Estimated by a model fitted to DFT

Compound	Symmetry	Case	Functional	Remark	Result
alpha-Al2O3	R-3c	Sc on Al's site next to Zr on Al's site	estimated DFT-HSE06	shallow levels aren't counted	acceptor level (-/0) above Ev 6.78 eV
alpha-quartz silicon dioxide	-	Zn_{Si}-V_{O} associate	ML-predicted DFT-HSE06	-	pairing energy (> 0 is attractive) for (Zn_{Si}-V_{O})^{0} from Zn_{Si}^{2-} + V_{O}^{2+} 5.17 eV
ordered Hf0.5Zr0.5O2	No. 7	Ag_{Zr}-Sc_{Hf} associate, ordered alloy	ML-DFT-HSE06	-	pairing energy (> 0 is attractive) for neutral defects 0.81 eV
4H-SiC	P63mc	Al on Si's site next to Pt on C's site	estimated DFT-HSE06	-	pairing energy (> 0 is attractive) for (Al_{Si}-Pt_{C})^{2-} from Al_{Si}^{-} + Pt_{C}^{-} -0.17 eV